Q: What does ML-r²SCAN give for Ti3Sb/amorphous Al2O3, with 2 interfacial O atoms per nm² (remark: a learned potential made the glass)?
A: The unrelaxed interfacial separation energy per unit area is 2.18 J/m^2.

Task: estimate the ML-r²SCAN result for BiNb/amorphous Al2O3 (remark: a learned potential made the glass).
Answer: unrelaxed interfacial separation energy per unit area 0.17 J/m^2

Q: What does ML-r²SCAN give for Co3Ti/amorphous Al2O3, with 7 interfacial O atoms per nm² (remark: a learned potential made the glass)?
A: The unrelaxed interfacial separation energy per unit area is 2.72 J/m^2.

Q: What does ML-r²SCAN give for Ta3Ru/amorphous ZrO2 (remark: a learned potential made the glass)?
A: The unrelaxed interfacial separation energy per unit area is 3.58 J/m^2.